Estimates, from a fitted model

# ML-estimated shear modulus [gigapascals]; ML-estimated Debye characteristic temperature [K]; ML-estimated hardness [gigapascals]; ML-estimated Young's modulus [GPa]
Pb4Co8Y3 is 47 260 4.74 125
CuMn is 49 360 2.62 128
Fe0.98Ni0.02 is 78 460 2.41 200
Gd4NiAl is 25 200 2.67 66
CuSnO3 is 51 390 6.5 134
Fe2BaDy2O7 is 72 430 7.3 185
Ta0.1Zr0.9C0.94 (space group Fm-3m) is 170 670 26.8 412
Li3V2BC4H2O17 is 19 400 3.35 46.3
TaSi0.08Zn0.92 is 100 340 8.3 253
Cu2Ga0.06Ge0.94Se3 (space group Imm2) is 22 240 2.46 55
SnTi6C5 is 140 720 7.0 331
SbNbCr2Se8 is 24 220 2.55 58
VTe2NO8 is 24 280 3.59 59
Ru0.7Os0.3 is 220 520 4.60 547
F12PdRb3Ta is 11 200 1.87 27.7
Ba3P6S6N8 (space group P-3) is 36 370 5.6 90
Ba0.92Ni4Sb5.4Sn6.6 is 43 260 4.75 110
IrSi2 is 49 310 9.4 131
MgAg2 is 23 230 1.53 64
MgY3N is 53 370 5.1 132
Ir3C is 150 340 9.7 381
MnTiNb is 58 370 7.7 158
Al2Sm2BaSe7 is 24 230 3.16 61
Y2C2O7 is 54 510 4.89 140